an ML model of a dielectric-dependent hybrid + spin-orbit coupling predicts that PbSnO3/PbZrO3 on KTaO3(001) (remark: this method failed a lab check) has an electron barrier from the first layer into the second of 0.36 eV. an ML model of a dielectric-dependent hybrid + spin-orbit coupling gives NaTa0.25Sb0.75O3/AgSbO3 on KNbO3(001) (remark: this method failed a lab check) an electron barrier from the first layer into the second of -1.71 eV. an ML model of a dielectric-dependent hybrid + spin-orbit coupling predicts that Sr0.5Ca0.5SnO3/NaSbO3 on LaAl0.75Sc0.25O3(001) (remark: this method failed a lab check) has an electron barrier from the first layer into the second of -1.70 eV. an ML model of a dielectric-dependent hybrid + spin-orbit coupling gives BaTiO3/Sr0.5Pb0.5SnO3 on KNb0.5Sb0.5O3(001) (remark: this method failed a lab check) an electron barrier from the first layer into the second of 0.45 eV. an ML model of a dielectric-dependent hybrid + spin-orbit coupling predicts that SrTiO3/BaSnO3 on Ba0.5Sr0.5TiO3(001) (remark: this method failed a lab check) has an electron barrier from the first layer into the second of -0.65 eV. an ML model of a dielectric-dependent hybrid + spin-orbit coupling gives KTaO3/Ca0.5Pb0.5Sn0.75Ge0.25O3 on SrTiO3(001) (remark: this method failed a lab check) an electron barrier from the first layer into the second of 0.31 eV. an ML model of a dielectric-dependent hybrid + spin-orbit coupling predicts that La0.5Y0.5ScO3/KTaO3 on KTa0.25Nb0.75O3(001) (remark: this method failed a lab check) has an electron barrier from the first layer into the second of -2.60 eV. an ML model of a dielectric-dependent hybrid + spin-orbit coupling gives La0.5Bi0.5Al0.75In0.25O3/KTaO3 on PbZr0.25Ti0.75O3(001) (remark: this method failed a lab check) an electron barrier from the first layer into the second of -1.00 eV. an ML model of a dielectric-dependent hybrid + spin-orbit coupling gives SrSn0.75Ge0.25O3/La0.5Y0.5ScO3 on SrTiO3(001) (remark: this method failed a lab check) an electron barrier from the first layer into the second of 2.85 eV. an ML model of a dielectric-dependent hybrid + spin-orbit coupling gives CaTi0.5Ge0.5O3/PbTiO3 on BiGa0.75Sc0.25O3(001) (remark: this method failed a lab check) an electron barrier from the first layer into the second of -1.11 eV. an ML model of a dielectric-dependent hybrid + spin-orbit coupling predicts that YInO3/PbTiO3 on Y0.5Bi0.5Ga0.75Lu0.25O3(001) (remark: this method failed a lab check) has an electron barrier from the first layer into the second of -1.63 eV. an ML model of a dielectric-dependent hybrid + spin-orbit coupling gives NaTaO3/BaTiO3 on BaTiO3(001) (remark: this method failed a lab check) an electron barrier from the first layer into the second of -0.51 eV. an ML model of a dielectric-dependent hybrid + spin-orbit coupling gives β-AlGaO3/β-(Al0.75Ga0.25)2O3 on β-Ga2O3(−201) (remark: this method failed a lab check) an electron barrier from the first layer into the second of 0.38 eV. an ML model of a dielectric-dependent hybrid + spin-orbit coupling gives SrHfO3/Sr0.5Pb0.5SnO3 on K0.5Na0.5NbO3(001) (remark: this method failed a lab check) an electron barrier from the first layer into the second of -2.01 eV. an ML model of a dielectric-dependent hybrid + spin-orbit coupling gives SrHf0.75Sn0.25O3/SrTi0.75Ge0.25O3 on SrZrO3(001) (remark: this method failed a lab check) an electron barrier from the first layer into the second of -2.39 eV. an ML model of a dielectric-dependent hybrid + spin-orbit coupling predicts that Sr0.5Pb0.5ZrO3/KTaO3 on SrTiO3(001) (remark: this method failed a lab check) has an electron barrier from the first layer into the second of -1.42 eV. an ML model of a dielectric-dependent hybrid + spin-orbit coupling predicts that β-Al0.75In0.25GaO3/β-AlGaO3 on β-Ga2O3(010) (remark: this method failed a lab check) has an electron barrier from the first layer into the second of 0.57 eV. an ML model of a dielectric-dependent hybrid + spin-orbit coupling predicts that BaHf0.75Ti0.25O3/BaSnO3 on SrTiO3(001) (remark: this method failed a lab check) has an electron barrier from the first layer into the second of -1.23 eV. an ML model of a dielectric-dependent hybrid + spin-orbit coupling gives β-(Al0.625Ga0.375)2O3/β-Al1.25In0.25Ga0.5O3 on β-Al1.5In0.5O3(−201) (remark: this method failed a lab check) an electron barrier from the first layer into the second of -0.23 eV. an ML model of a dielectric-dependent hybrid + spin-orbit coupling predicts that KTa0.5Nb0.5O3/BaTiO3 on PbSn0.5Ti0.5O3(001) (remark: this method failed a lab check) has an electron barrier from the first layer into the second of 0.15 eV. an ML model of a dielectric-dependent hybrid + spin-orbit coupling gives β-AlGaO3/β-(Al0.375Ga0.625)2O3 on β-Al0.75In0.5Ga0.75O3(001) (remark: this method failed a lab check) an electron barrier from the first layer into the second of -0.26 eV. an ML model of a dielectric-dependent hybrid + spin-orbit coupling gives β-AlGaO3/β-Al1.5In0.25Ga0.25O3 on β-AlIn0.25Ga0.75O3(−201) (remark: this method failed a lab check) an electron barrier from the first layer into the second of 0.19 eV. an ML model of a dielectric-dependent hybrid + spin-orbit coupling predicts that SrHf0.5Sn0.5O3/LaScO3 on BaHf0.75Sn0.25O3(001) (remark: this method failed a lab check) has an electron barrier from the first layer into the second of 0.07 eV. an ML model of a dielectric-dependent hybrid + spin-orbit coupling predicts that AgNbO3/KTaO3 on Ba0.5Ca0.5Hf0.75Ge0.25O3(001) (remark: this method failed a lab check) has an electron barrier from the first layer into the second of 0.69 eV. an ML model of a dielectric-dependent hybrid + spin-orbit coupling gives PbSn0.75Ti0.25O3/SrSnO3 on SrSnO3(001) (remark: this method failed a lab check) an electron barrier from the first layer into the second of -0.31 eV. an ML model of a dielectric-dependent hybrid + spin-orbit coupling predicts that NaNbO3/LaAl0.5Sc0.5O3 on NaNbO3(001) (remark: this method failed a lab check) has an electron barrier from the first layer into the second of 3.02 eV. an ML model of a dielectric-dependent hybrid + spin-orbit coupling gives KTa0.75Nb0.25O3/SrSnO3 on BaSnO3(001) (remark: this method failed a lab check) an electron barrier from the first layer into the second of 0.17 eV. an ML model of a dielectric-dependent hybrid + spin-orbit coupling predicts that β-Al0.25In0.25Ga1.5O3/β-(Al0.375Ga0.625)2O3 on β-AlIn0.5Ga0.5O3(010) (remark: this method failed a lab check) has an electron barrier from the first layer into the second of 0.72 eV. an ML model of a dielectric-dependent hybrid + spin-orbit coupling gives CaSn0.25Ti0.75O3/PbHf0.25Ti0.75O3 on GdScO3(001) (remark: this method failed a lab check) an electron barrier from the first layer into the second of -0.37 eV. an ML model of a dielectric-dependent hybrid + spin-orbit coupling predicts that β-Al0.75In0.5Ga0.75O3/β-AlIn0.5Ga0.5O3 on β-Al0.5Ga1.5O3(001) (remark: this method failed a lab check) has an electron barrier from the first layer into the second of 0.09 eV. an ML model of a dielectric-dependent hybrid + spin-orbit coupling predicts that KNbO3/PbHfO3 on Ba0.5Pb0.5Hf0.5Ti0.5O3(001) (remark: this method failed a lab check) has an electron barrier from the first layer into the second of 1.11 eV. an ML model of a dielectric-dependent hybrid + spin-orbit coupling gives CaSnO3/La0.5Y0.5GaO3 on BiSc0.75In0.25O3(001) (remark: this method failed a lab check) an electron barrier from the first layer into the second of 1.49 eV.